Estimated by a model fitted to DFT

[ML-estimated HSE06] monoclinic HfO2, nearest-neighbor pair of tantalum on the hafnium site and iodine on the oxygen site: complex binding energy for total charge +2 = -0.03 eV
[surrogate HSE06] β-Ga2O3 (C2/m), complex of Nb occupying one Ga site and one Ca atom in place of a host Ga atom at nearest-neighbour separation: binding energy (attraction positive) for Ca_Ga(-1) + Nb_Ga(+2) → Ca_Ga–Nb_Ga(+1) = 1.07 eV
[ML-estimated HSE06] monoclinic ZrO2 (P21/c), nearest-neighbor pair of substitutional nitrogen on the oxygen sublattice and silver in place of one zirconium atom: defect-pair binding energy for Ag_Zr(0) + N_O(+5) → Ag_Zr–N_O(+5) = 2.21 eV